Machine-learning estimates, not calculations

- monoclinic HfO2, O substituting for Hf next to an extra, interstitial H atom: ML-predicted HSE06 binding energy of the -1 complex 1.9 eV
- Hf0.5Zr0.5O2 in hafnia's polar orthorhombic form, with Hf and Zr in alternate (001) planes, complex of lanthanum on the hafnium site and a lutetium atom occupying a zirconium site: ML-HSE06 complex binding energy for total charge +2 0.81 eV